Output of a DFT surrogate for materials that may not exist (not simulated directly)

- YbFeIn2 (space group Cc): ML-r²SCAN reflectivity at 450 nm 56 %
- Sn6PdP2S3 (space group C2/m): ML-r²SCAN+rVV10 reflectivity at 450 nm 54 %
- YbAgZn2 (space group Pnma): ML-r²SCAN reflectivity at 450 nm 64 %
- CaPdIr2Co4 (space group R-3m): ML-r²SCAN reflectivity at 450 nm 58 %
- Y6C2NSe3 (space group C2/m): ML-r²SCAN reflectivity at 450 nm 27 %
- V2Fe5Al (space group Pbam): ML-r²SCAN reflectivity at 450 nm 56 %
- Ca2Pt4AlGe3 (space group P-4m2): ML-r²SCAN reflectivity at 450 nm 47 %
- YMgNiCu (space group F-43m): ML-r²SCAN reflectivity at 450 nm 45 %
- CuHfZr (space group P4/nmm): ML-r²SCAN reflectivity at 450 nm 56 %
- Y4Cu9Sn3Au8 (space group R-3m): ML-r²SCAN reflectivity at 450 nm 51 %
- MgPdIn (space group P-62m): ML-r²SCAN reflectivity at 450 nm 60 %
- Ba4Zn3Ga4SiSn (space group R-3): ML-r²SCAN reflectivity at 450 nm 48 %
- Cu4SnGe (space group F-43m): ML-r²SCAN reflectivity at 450 nm 69 %
- CuAg6Ni5 (space group C2/m): ML-r²SCAN reflectivity at 450 nm 55 %
- Y4C2PuS (space group P-6m2): ML-r²SCAN reflectivity at 450 nm 32 %
- Ca3Zn5B2 (space group R3): ML-r²SCAN reflectivity at 450 nm 56 %
- V8Cr2Ir (space group C2/m): ML-r²SCAN reflectivity at 450 nm 58 %
- YbH3 (space group P-3c1): ML-r²SCAN reflectivity at 450 nm 18 %
- Hf8AgAu3 (space group P4/mmm): ML-r²SCAN reflectivity at 450 nm 53 %
- TaSn2 (space group P-3m1): ML-r²SCAN+rVV10 reflectivity at 450 nm 50 %
- Ca2Mn4Ba3Sn (space group P-4m2): ML-r²SCAN reflectivity at 450 nm 43 %
- Sr6CuY2 (space group C2/m): ML-r²SCAN reflectivity at 450 nm 52 %
- Sc6GaAl2 (space group Imm2): ML-r²SCAN reflectivity at 450 nm 47 %
- Hf15In13Si2N9 (space group Fddd): ML-r²SCAN reflectivity at 450 nm 55 %